# Estimates from a network trained on simulations for real and hypothetical materials (not first-principles results)

[ML-r2SCAN+rVV10] amorphous In26Ge31S43 (remark: a learned potential made the glass): volumetric mass density = 4.60 g cm⁻³
[ML-HSE06 on a learned potential's paths] Ho₂O₂CN₂ [P3̄m1, trigonal], O vacancy diffusion, ion charge: -2, path: the easiest: activation energy for migration = 0.58 eV